Estimates from a network trained on simulations for possibly hypothetical materials.

1. amorphous SiO$_2$/HfO$_2$ gate stack with 75% Pm–25% Mg oxide dipole layer: ML-r2SCAN (remark: a learned potential made the glass; this method failed a lab check; the HfO2 is largely crystalline) threshold voltage shift -0.521 V
2. a-BO$_{1.09}$N$_{0.27}$/4H-SiC insulator-semiconductor interface: ML-r2SCAN with hybrid band edges (remark: a learned potential made the glass; this method failed a lab check) electron tunneling barrier 3.52 eV
3. crystalline WZrC$_2$ on a-ZrO$_2$, with 7 interfacial O atoms per nm²: ML-r2SCAN (remark: a learned potential made the glass; this method failed a lab check) WF_eff 3.91 eV
4. hexagonal Ca$_3$In(CN)$_3$ in P6$_3$/m, at 300 K: ML-r2SCAN κ$_{lat}$ without phonon-isotope scattering 1.65 W/mK
5. Ag2HgGeTeS3 in Cm: ML-HSE06 estimated band-gap energy 0.87 eV
6. amorphous La0.7Y0.3O1.5 on InGaAs2: ML-r2SCAN with hybrid band edges (remark: a learned potential made the glass; this method failed a lab check) electron tunneling barrier 2.68 eV
7. triclinic RuMo$_2$P$_4$ (ruthenium molybdenum phosphide) in P1: ML-r2SCAN+rVV10 G 118 GPa
8. amorphous In$_{0.76}$P$_{0.13}$Bi$_{0.11}$ alloy: ML-r2SCAN+rVV10 (remark: a learned potential made the glass) Young modulus 39.6 GPa
9. tetragonal YMnFeGe$_2$ (yttrium manganese iron germanide) in I$\bar{4}$m2, (104) face: ML-r2SCAN γ$_{surf}$ 1.32 J m-2
10. 1L-InSe on a Ca$_2$N electrode: ML-r2SCAN+rVV10 with HSE06 band edges (remark: this method failed a lab check) electron barrier height 0.37 eV
11. a-Se$_{0.58}$In$_{0.26}$Si$_{0.16}$: ML-r2SCAN+rVV10 (remark: a learned potential made the glass) Young modulus 25.3 GPa
12. monoclinic V$_3$PdP$_4$ (vanadium palladium phosphide) in Pm: ML-r2SCAN ħω_p 2.00 eV
13. HfSc2Fe8Co7Mo3 in Fmmm: ML-r2SCAN estimated band-gap energy 0.00 eV
14. In$_{0.1875}$Al$_{0.125}$Ga$_{0.6875}$As$_{0.75}$P$_{0.25}$/ZnSe$_{0.5625}$S$_{0.4375}$ interface on a (001) ZnSe substrate: ML-HSE06 with spin–orbit coupling (remark: this method failed a lab check) CBO (ZnS$_{0.4375}$Se$_{0.5625}$ relative to In$_{0.1875}$Al$_{0.125}$Ga$_{0.6875}$As$_{0.75}$P$_{0.25}$) 0.09 eV
15. amorphous SiO$_2$/HfO$_2$ gate stack with 75% Pr–25% Ce oxide dipole layer: ML-r2SCAN (remark: a learned potential made the glass; this method failed a lab check; the HfO2 is largely crystalline) threshold voltage shift -0.557 V
16. Ca7Ge in I4/mmm: ML-r2SCAN estimated band-gap energy 0.00 eV